Estimated by a model fitted to DFT

compound  method  work of separation per unit area [J/m²]
R-3m RbSmO2(10-14) on I4/mmm CaO2(001)  surrogate r2SCAN+rVV10  1.2